crystal	symmetry	case	method	result
ThCl₂	R3m, #160	-	ML-HSE06	high-frequency dielectric constant 8.2
LiPaZnBiO6	P1	at 300 K	ML-r²SCAN	isotope-pure lattice thermal conductivity (LTC) 2.13 W/mK
Ba₂CaMn₃S₆	Cmcm, #63	-	ML-r²SCAN	ΔEf -1.79 eV atom⁻¹
TaRhSi(001)	Pnma, #62	-	ML-r²SCAN	surface energy σ 2.93 J m⁻²